ML estimates:

ML-HSE run on AlHfMgO₆Sc in R3 finished: predicted bandgap energy = 6.7 eV
ML-G0W0 with spin-orbit coupling run on Mg₃O₆Te in R3 finished: predicted bandgap energy = 6.2 eV
ML-HSE run on CaPd₄Sr in C2/c finished: predicted bandgap energy = 0.0 eV
ML-HSE run on BiCaMoNaO₆ in Pna2₁ finished: predicted bandgap energy = 4.3 eV
ML-HSE run on Hf₂LaO₅Te₂Y in Pca2₁ finished: predicted bandgap energy = 1.9 eV
ML-HSE run on BaAu6Ge2 in C2/m finished: predicted bandgap energy = 0.0 eV
ML-HSE run on C12H14Cl4N2Pd in P-1 finished: predicted bandgap energy = 3.3 eV
ML-HSE run on F₂₃Ga₃Sr₄Ti₂ in Pm finished: predicted bandgap energy = 3.4 eV
ML-HSE run on CGaGeN in R3m finished: predicted bandgap energy = 2.8 eV
ML-GW (G0W0 from HSE06) run on As₂Ba₂S₅ in P2₁ finished: predicted bandgap energy = 2.9 eV
an ML model of an optimally tuned hybrid with spin-orbit coupling run on Sn3GeTe4 in Pm finished: predicted bandgap energy = 0.4 eV
ML-HSE run on GdCuCr4Se8 in Cc finished: predicted bandgap energy = 0.8 eV
ML-HSE run on CdCu₂SSe₃Si in Pmn2₁ finished: predicted bandgap energy = 1.7 eV
ML-HSE run on CoMg₂₇Sr₆ in Fm3̄m finished: predicted bandgap energy = 0.0 eV
ML-HSE06+D3 run on Al₅InSe₁₂Zn₃ in C2 finished: predicted bandgap energy = 2.8 eV
ML-HSE run on CuGeBiMo2O10 in P1 finished: predicted bandgap energy = 1.9 eV